Estimated by a model fitted to DFT

With estimated HSE06, we obtain for a complex of Lu substituting for Hf and a Fe interstitial in monoclinic HfO2 a pair binding energy (Lu_Hf(-1) + Fe_i(0) → Lu_Hf–Fe_i(-1)) of 0.16 eV.